La3Al8C8 (P-3m1) / ML-r2SCAN meta-GGA / interband contribution to ε2 at 1.25 eV: 2.58